# A fitted model's guesses for known or invented materials (not simulated directly)

BiHf7Si7O27(BO3)(O2) in Pm | ML-r2SCAN+rVV10 | enthalpy of formation -3.21 eV/atom